Estimates from a network trained on simulations for materials that may not exist

Task: estimate the ML-DFT (r2SCAN) result for AuCuPd (I4mm, No. 107).
Answer: imaginary part of the dielectric constant due to interband transitions at 2 eV 14.8

Q: What does ML-DFT (r2SCAN) give for Al8AgZn2 (C2/m)?
A: The imaginary part of the dielectric constant due to interband transitions at 2 eV is 30.4.

Task: estimate the ML-DFT (r2SCAN) result for Nb$_5$Rh$_2$Zr (P$\bar{4}$m2, No. 115).
Answer: imaginary part of the dielectric constant due to interband transitions at 2 eV 36.9

Task: estimate the ML-DFT (r2SCAN) result for AgAs$_3$Ge$_2$In$_3$ (P$\bar{6}$2m, No. 189).
Answer: imaginary part of the dielectric constant due to interband transitions at 2 eV 23.6

Task: estimate the ML-DFT (r2SCAN) result for Ba$_3$Hf$_2$Mg$_7$ (R$\bar{3}$m, No. 166).
Answer: imaginary part of the dielectric constant due to interband transitions at 2 eV 15.4

Task: estimate the ML-DFT (r2SCAN) result for Fe$_4$MgTi (F$\bar{4}$3m, No. 216).
Answer: imaginary part of the dielectric constant due to interband transitions at 2 eV 21.1

Task: estimate the ML-DFT (r2SCAN) result for padmaite (BiPdSe).
Answer: imaginary part of the dielectric constant due to interband transitions at 2 eV 19.8

Task: estimate the ML-DFT (r2SCAN) result for InNiPr (P$\bar{6}$2m, No. 189).
Answer: imaginary part of the dielectric constant due to interband transitions at 2 eV 23.4